Properties predicted by machine learning for materials that may not exist (not simulated directly):

* MgCa3Te4 (111) surface (Pm-3m): ML-r2SCAN+rVV10 ionization potential 4.70 eV
* ordered In0.8Ga0.2P (11-20) surface (R3m): ML-r2SCAN+rVV10 ionization potential 5.40 eV
* ZnNa2SiSe4 (103) surface (I-42m): ML-r2SCAN+rVV10 ionization potential 4.79 eV
* Al3BeMgBO8 (010) surface (Pmn2_1): ML-r2SCAN ionization potential 6.49 eV
* TiPdSr2O6 (01-12) surface (R-3): ML-PBEsol ionization potential 5.07 eV
* Lu2O3 (010) surface (Pbcn): ML-r2SCAN ionization potential 5.14 eV
* Ta2FeO5 (P21/c), (100) surface: ML-r2SCAN ionization potential 4.00 eV
* CdGeTeSe (011) surface (P-1): ML-r2SCAN+rVV10 ionization potential 5.19 eV